ML estimates (not calculations)

antiperovskite Co₃InN
functional: ML-r²SCAN
estimated band gap: 0.00 eV

ScHfPt₂Sb₂ (P4/mmm)
functional: ML-r2SCAN+rVV10
bulk modulus B: 126 GPa

Pr₂InC₃ (Immm), neutral C vacancy (V(C)), C-rich limit
functional: ML-r²SCAN
formation energy: 0.87 eV

Nb₇InSiSbAs₂ (P4mm)
functional: ML-r²SCAN
plasma frequency ωp: 3.20 eV

KNa₂GaO₃ (Pnma)
functional: ML-r²SCAN
enthalpy of formation: -1.81 eV/atom

Cs₂WCl₄F₂ (C2/m)
functional: ML-r2SCAN+U
rigidity modulus: 6.0 GPa

P6/mmm MgB2(10-10) on C2/c Fe2GeO5(20-1)
functional: ML-r2SCAN+rVV10 with HSE06 band edges
remark: this method failed a lab check
n-type SBH: 0.84 eV

RaSrCdH₄F₂ (P2)
functional: ML-r²SCAN
mh: 0.92 m_e